Machine-learning estimates, not calculations

1. Cmcm YSi(010) on I41/amd Mg2NF(101): ML-predicted r2SCAN+rVV10 (remark: this method failed a lab check: work of separation) interface separation energy 1.2 J m-2
2. hexagonal SrAg5(0001)/tetragonal TiSb2(110) junction: ML-predicted r2SCAN+rVV10 interface separation energy 1.9 J m-2
3. hexagonal Dy(10-10)/cubic BaSnO3(110) junction: ML-predicted r2SCAN+rVV10 (remark: this method failed a lab check: work of separation) interface separation energy 3.5 J m-2
4. cubic ScSb(100)/orthorhombic BaCu2S2(100) junction: ML-predicted r2SCAN+rVV10 (remark: this method failed a lab check: work of separation) interface separation energy 1.4 J m-2